Values estimated by a neural network for known or invented materials (not first-principles results)

We ran ML-r²SCAN on orthorhombic Y-Cu-Zn compound Y3Cu3Zn (space group Cmcm, orthorhombic) and found that its max. plasma freq. is 3.7 eV.